Within ML-r2SCAN+rVV10, RbSrBiBr6 [#163] is found to have an estimated lowest direct bandgap of 4.11 eV.